compound; space group; functional; resistivity–mean free path product (ρλ) [×10⁻¹⁶ Ω m²]
Cu₄Ga₃La₂Pt; P-4m2, No. 115; ML-r2SCAN; 12.9
Ni₂Te₆Zr; C2/m, No. 12; ML-r²SCAN+rVV10; 27.2
RhPt2Ga8; P-3; ML-r2SCAN; 15.8
PtRhZn₂; Fm-3m, No. 225; ML-r2SCAN; 12.5
La12ScSn3; I4/mcm; ML-r2SCAN; 22.2
CaMgNbIn3; Pmmm; ML-r2SCAN; 22.9
Ni₂Sb₂Tb; C2/m, No. 12; ML-r2SCAN; 17.1
CoGa₂Ir₄Mn; P4/mmm, No. 123; ML-r2SCAN; 18.1
PtTlSb; F-43m; ML-r²SCAN+rVV10; 16.2
CuMg₂Sc₂; C2/c, No. 15; ML-r2SCAN; 20.1
PdRu₂Sb₂; P-62m, No. 189; ML-r2SCAN; 19.5
K₃O₄Pd₂; Cmcm, No. 63; ML-r2SCAN; 98
AgPd₃Sb₄Sr₂; P312, No. 149; ML-r²SCAN+rVV10; 23.1
Cu₂In₆Ti₅Zr₅; Fm-3m, No. 225; ML-r2SCAN; 41.4
NiRh₃Te₂; Ibam, No. 72; ML-r2SCAN; 18.2
Ho2Ta3Ni17C4; R-3m; ML-r2SCAN; 21.0
CrPd₃; Pnma, No. 62; ML-r2SCAN; 15.4
Al₂InSr₂; Immm, No. 71; ML-r2SCAN; 24.3
CrO₈Pt₂Rh; R-3m, No. 166; ML-r2SCAN; 36.7
HfNSc₂; Immm, No. 71; ML-r2SCAN; 15.6
Mg2AgAu6; C2/m; ML-r2SCAN; 12.2
AlIr₆Ti; P4/mmm, No. 123; ML-r2SCAN; 8.6
Ba₆Bi₂MoO₅; P-31m, No. 162; ML-r²SCAN+rVV10; 111
niobium monocarbide; Fm-3m, No. 225; ML-r2SCAN; 7.1